Formula & Symmetry & Functional & Remark & Result \\
\hline
tetragonal Sc₄Re₄W & No. 139 & ML-r2SCAN, quasi-harmonic to first order & - & r²SCAN orientation-averaged coefficient of linear thermal expansion at 300 K 6.4 10⁻⁶/K \\
orthorhombic Al₂MgSe₄ (011) & No. 66 & ML-r2SCAN+rVV10 & - & valence band maximum below the vacuum level 6.54 eV \\
orthorhombic Pt₇Cu₄Ga₂YBa₆ & No. 71 & ML-r2SCAN & - & intraband plasma frequency 2.76 eV \\
cubic Pt₂TiLi (100) & No. 225 & ML-PBEsol & - & surface energy 1.82 J m⁻² \\
orthorhombic GaAu₄Cu₃ & No. 51 & ML-r2SCAN & - & bulk modulus 149 GPa \\
monoclinic HfCaO & No. 8 & ML-r2SCAN & - & E_form -2.05 eV/atom \\
monoclinic TiCrAgS₄ & No. 3 & ML-r2SCAN & - & electronic dielectric constant 12.9 \\
YZrSc12Fe2Ir11 & Amm2 & ML-r2SCAN & - & predicted E_gap 0.00 eV \\
solid solution of barium in ruthenium at a temperature of 750 K & - & ML-r2SCAN & - & GB segregation free energy -1.90 eV \\
film of YH₂(111) [Fm3̄m] on GeS(100) [Pnma] & - & ML-r2SCAN+rVV10 & this method failed a lab check & work of interfacial separation 0.95 J m⁻² \\
monoclinic Bi₂V (001) & No. 12 & ML-r2SCAN & - & surface energy 0.23 J m⁻² \\
interface of LaScₓY₁₋ₓO₃ (x = 0.5) with BaTiO₃ on a (001) PbZr₀.₇₅Ti₀.₂₅O₃ substrate & - & an ML model of a dielectric-dependent hybrid+SOC & this method failed a lab check & conduction band offset (BaTiO₃ relative to LaSc₀.₅Y₀.₅O₃) -3.14 eV \\
non-crystalline As₂₁Si₉Se₄₉P₂₁ & - & ML-r2SCAN+D3 & a learned potential made the glass & ΔE_form -0.12 eV/atom \\
orthorhombic Mo₂Na₂O₇ & No. 64 & ML-r2SCAN & without LO-TO splitting & ω_max(Γ) 980 cm^-1 \\
interface of HgₓCd₁₋ₓTe (x = 0.625) with HgₓMg₁₋ₓTe (x = 0.3125) on a (110) CdTe substrate & - & ML-HSE06+SOC & this method failed a lab check & conduction band offset (Hg₀.₃₁₂₅Mg₀.₆₈₇₅Te relative to Hg₀.₆₂₅Cd₀.₃₇₅Te) 0.86 eV \\
non-crystalline 50.8Al₂O₃-29.2ZrO₂-16.9HfO₂-3.1Y₂O₃ (mol%) & - & ML-r2SCAN+rVV10 & a learned potential made the glass & material density 4.65 g/cm³ \\